{"formula": "W3In2S2O18", "sg": "C2/m", "case": "at T = 300 K", "xc": "ML-DFT (r2SCAN)", "lattice contribution to thermal conductivity in the isotopically pure limit [W m⁻¹ K⁻¹]": 1.82}
{"formula": "AuRb2P", "sg": "I4/mmm", "case": "at T = 300 K", "xc": "ML-r²SCAN+rVV10", "lattice contribution to thermal conductivity in the isotopically pure limit [W m⁻¹ K⁻¹]": 1.05}
{"formula": "PbNa2S3", "sg": "Cmc2_1", "xc": "ML-DFT (r2SCAN)", "κL (avg., isotopically pure, 300 K, r2SCAN-BTE) [W m⁻¹ K⁻¹]": 1.10}
{"formula": "Ni6CoSrO16", "sg": "R3m", "case": "at T = 300 K", "xc": "ML-r²SCAN+U", "lattice contribution to thermal conductivity in the isotopically pure limit [W m⁻¹ K⁻¹]": 24.0}
{"formula": "CoBr2", "sg": "P-3m1", "case": "at 300 K", "xc": "ML-r²SCAN+U+rVV10", "lattice contribution to thermal conductivity in the isotopically pure limit [W m⁻¹ K⁻¹]": 4.0}
{"formula": "ZnCa4O5", "sg": "I4/m", "case": "temperature: 300", "xc": "ML-r²SCAN+rVV10", "κL (avg., isotopically pure, 300 K, r2SCAN-BTE) [W m⁻¹ K⁻¹]": 3.16}
{"formula": "MgCdTe2", "sg": "Pna21", "case": "at 300 K", "xc": "ML-r²SCAN+rVV10", "lattice contribution to thermal conductivity in the isotopically pure limit [W m⁻¹ K⁻¹]": 3.6}
{"formula": "Y3LaO6", "sg": "Ia-3", "case": "temperature: 300", "xc": "ML-DFT (r2SCAN)", "κL (avg., isotopically pure, 300 K, r2SCAN-BTE) [W m⁻¹ K⁻¹]": 7.6}